Surrogate-model predictions

Crystal & Functional & Remark & Work of interfacial separation [J/m²] \\
\hline
cubic Cu$_3$Au(110)/orthorhombic Sc$_2$S$_3$(001) & surrogate r2SCAN+rVV10 & this method failed a lab check: work of separation & 1.44 \\
orthorhombic ScGe(010)/rhombohedral RbSmS$_2$(11$\bar{2}$0) & surrogate r2SCAN+rVV10 & this method failed a lab check: work of separation & 1.02 \\
cubic TaN(100)/cubic spinel ZnAl$_2$S$_4$(100) & surrogate r2SCAN+rVV10 & this method failed a lab check: work of separation & 1.18 \\
I4/mcm Nb5Si3(101) on P63/mmc LiNbO2(0001) & surrogate r2SCAN+rVV10 & this method failed a lab check: work of separation & 1.33 \\